1. Ir6Si5(110) in Ibam: ML-r²SCAN WF 5.07 eV
2. ScAgP2Se6 in P-31c, nitrogen dopant on a selenium site (N(Se)), in the growth environment that most promotes this defect: ML-r2SCAN+rVV10 with HSE06 band edges (remark: further charges may be stable) defect formation enthalpy with the Fermi energy at midgap 1.34 eV
3. TlBaZn2AsO4(PO4)2 in P-3: ML-r2SCAN+rVV10 shear modulus 34.6 GPa
4. Ga0.5In0.5As/InAs heterojunction (substrate: InP0.6875Sb0.3125(001)): ML-HSE06 + spin-orbit coupling (remark: this method failed a lab check) conduction band lineup (InAs measured from In0.5Ga0.5As) -0.09 eV